# Learned estimates of DFT results for known or invented materials (not calculations)

With ML-r2SCAN with HSE06 band edges, we obtain for substitutional Li on the Cd site (LiCd) in rhombohedral Cd2 Hg1 O3 (R-3m) (remark: further charges may be stable) an acceptor ionization energy (0/1-) of 0.26 eV. With ML-hybrid DFT (HSE06), we obtain for Si on As's site in Ca3Ge2As4 (P21/c) (remark: further charges may be stable) an acceptor ionization energy (0/1-) of 0.26 eV. Calculations on substitutional C on the As site (CAs) in triclinic As2 Ba1 F12 (P1) with ML-r2SCAN+rVV10 with HSE06 band edges (remark: further charges may be stable) yield an acceptor ionization energy (0/1-) of 4.04 eV. Calculations on As on Se's site in RbBSe3 (P21/c) with ML-hybrid DFT (HSE06) (remark: further charges may be stable) yield an acceptor ionization energy (0/1-) of 0.91 eV. Calculations on the Sc vacancy (VSc) in orthorhombic K1 S3 Sc1 Zn1 (Cmcm) with ML-hybrid DFT (HSE06) (remark: further charges may be stable) yield an acceptor ionization energy (0/1-) of 0.81 eV. Calculations on the O vacancy (VO) in tetragonal Cd1 Co2 O4 (I4<sub>1</sub>/a) with ML-r2SCAN with HSE06 band edges (remark: further charges may be stable) yield an acceptor ionization energy (0/1-) of 2.18 eV. With ML-r2SCAN with HSE06 band edges, we obtain for substitutional C on the O site (CO) in orthorhombic Al1 N1 O2 Zn2 (Cmc2<sub>1</sub>) (remark: further charges may be stable) an acceptor ionization energy (0/1-) of 2.26 eV. With ML-DD-RSH-CAM, we obtain for substitutional C on the O site (CO) in orthorhombic Ba1 Ca2 O6 (Pbcn) (remark: further charges may be stable) an acceptor ionization energy (0/1-) of 5.00 eV. With ML-r2SCAN with HSE06 band edges, we obtain for substitutional C on the O site (CO) in orthorhombic Ba2 O5 Sc2 (Ima2) (remark: further charges may be stable) an acceptor ionization energy (0/1-) of 2.49 eV. Calculations on the C self-interstitial (C<sub>i</sub>) in monoclinic C<sub>18</sub>H<sub>11</sub>F (P2<sub>1</sub>) with ML-hybrid DFT (HSE06) (remark: further charges may be stable) yield an acceptor ionization energy (0/1-) of 2.64 eV. Calculations on substitutional O on the Te site (OTe) in monoclinic Cu1 Ga1 Se1 Te1 (Cc) with ML-hybrid DFT (HSE06) (remark: further charges may be stable) yield an acceptor ionization energy (0/1-) of 1.25 eV. Calculations on substitutional Mg on the Er site (MgEr) in hexagonal Cu1 Er3 S7 Sn1 (P6<sub>3</sub>) with ML-r2SCAN with HSE06 band edges (remark: further charges may be stable; 4f levels left out) yield an acceptor ionization energy (0/1-) of 0.61 eV.